Machine-learning estimates for materials that may not exist (not first-principles results):

1. junction between GaAs0.0625Sb0.9375 and GaAs0.3125Sb0.6875, strained to GaSb (110): ML-HSE06 + SOC (remark: this method failed a lab check) hole barrier from the first layer into the second 0.06 eV
2. Mg3Ni21AsO26 (Pmma): ML-r2SCAN+U formation energy -1.41 eV per atom